Output of a DFT surrogate for materials that may not exist (not calculations).

Ni5Ga [P-62m], (10-12) surface; ML-r²SCAN; surface energy: 2.07 J/m²
TiAg2 [Cmcm], neutral Ag vacancy, Ag-rich; ML-r²SCAN; defect formation energy: 1.23 eV